Surrogate-model predictions

{"compound": "P63/mmc InSe(0001) on I41/amd ThSiO4(100)", "method": "estimated r²SCAN+rVV10", "interface separation energy [J m-2]": 0.3}
{"compound": "Fd-3m LiGa(111) on Pm-3m Ti3InN(111)", "method": "estimated r²SCAN+rVV10", "interface separation energy [J m-2]": 1.9}